Q: What does ML-r2SCAN give for AlVO4 [I41md] (remark: without LO-TO splitting)?
A: The maximum zone-center phonon frequency (no LO-TO splitting) is 862 1/cm.

Q: What does ML-r2SCAN give for Li<sub>4</sub>HfTiO<sub>6</sub> [#1] (remark: without LO-TO splitting)?
A: The maximum zone-center phonon frequency (no LO-TO splitting) is 719 1/cm.

Q: What does ML-r2SCAN give for GaCoS<sub>3</sub> [#62] (remark: without LO-TO splitting)?
A: The maximum zone-center phonon frequency (no LO-TO splitting) is 415 1/cm.

Task: estimate the ML-r2SCAN+rVV10 result for LiAl<sub>5</sub>S<sub>8</sub> [#216] (remark: without LO-TO splitting).
Answer: maximum zone-center phonon frequency (no LO-TO splitting) 485 1/cm

Q: What does ML-r2SCAN+rVV10 give for SnTe<sub>2</sub> [#122] (remark: without LO-TO splitting)?
A: The maximum zone-center phonon frequency (no LO-TO splitting) is 195 1/cm.

Task: estimate the ML-r2SCAN+rVV10 result for BiCrSe3 [P21/m] (remark: without LO-TO splitting).
Answer: maximum zone-center phonon frequency (no LO-TO splitting) 263 1/cm

Task: estimate the ML-r2SCAN+rVV10 result for BaCa2P2 [P-3m1] (remark: without LO-TO splitting).
Answer: maximum zone-center phonon frequency (no LO-TO splitting) 264 1/cm

Task: estimate the ML-r2SCAN result for ordered In0.5Ga0.5Al4BiSb4 [P3m1] (remark: without LO-TO splitting).
Answer: maximum zone-center phonon frequency (no LO-TO splitting) 343 1/cm

Task: estimate the ML-r2SCAN result for Nd<sub>14</sub>SeO<sub>24</sub> [#1] (remark: without LO-TO splitting).
Answer: maximum zone-center phonon frequency (no LO-TO splitting) 634 1/cm

Task: estimate the ML-r2SCAN+U result for olivine MgMnSiO<sub>4</sub> (remark: without LO-TO splitting).
Answer: maximum zone-center phonon frequency (no LO-TO splitting) 976 1/cm

Task: estimate the ML-r2SCAN result for Y<sub>2</sub>HgSO<sub>3</sub> [#2] (remark: without LO-TO splitting).
Answer: maximum zone-center phonon frequency (no LO-TO splitting) 606 1/cm

Q: What does ML-r2SCAN give for Sc<sub>5</sub>AgS<sub>8</sub> [#82] (remark: without LO-TO splitting)?
A: The maximum zone-center phonon frequency (no LO-TO splitting) is 349 1/cm.

Q: What does ML-r2SCANh give for Dy<sub>4</sub>O<sub>5</sub>Se [#164] (remark: without LO-TO splitting)?
A: The maximum zone-center phonon frequency (no LO-TO splitting) is 560 1/cm.

Task: estimate the ML-r2SCAN+rVV10 result for Ga10SbP9 [I41/amd] (remark: without LO-TO splitting).
Answer: maximum zone-center phonon frequency (no LO-TO splitting) 392 1/cm

Q: What does ML-r2SCAN give for SrCaNCl [#160] (remark: without LO-TO splitting)?
A: The maximum zone-center phonon frequency (no LO-TO splitting) is 435 1/cm.

Task: estimate the ML-r2SCAN result for K<sub>4</sub>NaCaP<sub>3</sub>O<sub>11</sub> [#14] (remark: without LO-TO splitting).
Answer: maximum zone-center phonon frequency (no LO-TO splitting) 1155 1/cm